Values estimated by a neural network (not simulated directly).

Ba$_3$Ti$_{14}$Zn$_5$N$_{16}$ in Fmmm | ML-r2SCAN meta-GGA | bulk modulus 144 GPa
Cr(110) on LiCl(110) (rock salt structure) | ML-r2SCAN+rVV10 with HSE06 band edges | electron barrier 2.83 eV
Sr2Ta3O8(OH) in P21/m | ML-r2SCAN+U | formation energy -3.09 eV per atom
Zr$_2$FePt in P4/mmm | ML-r2SCAN meta-GGA | estimated band gap 0.00 eV
K$_2$V$_3$AuF$_{18}$ in C2/c | ML-r2SCAN+U | hole mass 26.0 m_e
(011) Y$_6$Ru$_5$Zn surface in Immm | an ML model of the study of adsorption in HSE06 (starting from r2SCAN's structures) | adsorption energy of HCOO by HSE06 -3.54 eV
MgPd15Cu4 in P4/mmm, (112) surface | ML-r2SCAN meta-GGA | surface energy 1.55 J/m²
MoNi$_3$ contact on Ga$_2$AsSb(001) | ML-r2SCAN meta-GGA | interface energy 0.68 J/m²
amorphous silicon lanthanum oxide (La/(Si+La) = 0.28) | ML-r2SCAN meta-GGA (remark: a learned potential made the glass) | formation energy -3.14 eV/atom
Pt$_3$Bi/HfO$_2$ | ML-r2SCAN meta-GGA (remark: a learned potential made the glass) | unrelaxed work of separation 0.58 J/m²
ML InSe on a Ru(11$\bar{2}$0) electrode | ML-r2SCAN+rVV10 with HSE06 band edges (remark: this method failed a lab check) | electron barrier 1.03 eV
NaGd$_3$SnS$_7$ in P$\bar{3}$m1 | ML-r2SCAN meta-GGA | static dielectric constant 15.1
Sr$_3$Mg$_6$Ta$_6$Be$_9$N$_{22}$ in Amm2 | ML-DFT (PBEsol) | bulk modulus 161 GPa
Zr2AuAl in P4/mmm | ML-r2SCAN meta-GGA | plasma frequency 4.85 eV
amorphous zinc germanium tantalum indium oxide (Ge/(Zn+Ge+Ta+In) = 0.37, Ta/(Zn+Ge+Ta+In) = 0.17, In/(Zn+Ge+Ta+In) = 0.03) | ML-r2SCAN+rVV10 (remark: a learned potential made the glass) | formation energy -1.98 eV/atom
BaCaGaNbO$_6$ in F$\bar{4}$3m | ML-PBE0 | static dielectric constant 43.5
Sr$_2$B$_2$S$_5$ in P1, S self-interstitial | ML-DD-RSH-CAM (remark: further charges may be stable) | transition level above valence band (+1/0) 0.88 eV
Rb2SeO4 in C2/m, Co on Se's site | ML-HSE06 hybrid DFT (remark: further charges may be stable) | transition level above valence band (0/-1) 2.87 eV
interface between Ir(001) and In$_2$O$_3$(11$\bar{2}$0) (corundum structure) | ML-r2SCAN+rVV10 with HSE06 band edges | electron barrier -0.24 eV
Rb5AgO2(CO3) in Pmm2 | ML-HSE06 hybrid DFT | estimated band gap 2.24 eV
amorphous niobium germanium oxide (Ge/(Nb+Ge) = 0.49) | ML-r2SCAN+rVV10 (remark: a learned potential made the glass) | formation energy -2.32 eV/atom
SrMgAg in P-62m, Sr and Mg on each other's sites, charge: 0 | ML-r2SCAN meta-GGA | energy to exchange two nearby atoms 0.81 eV
LaGdAlRu$_2$ in P3m1 | ML-r2SCAN meta-GGA | shear modulus 24.7 GPa
(100) Zn$_3$Si surface in Pm$\bar{3}$n | ML-RPBE | adsorption energy of O by RPBE -0.19 eV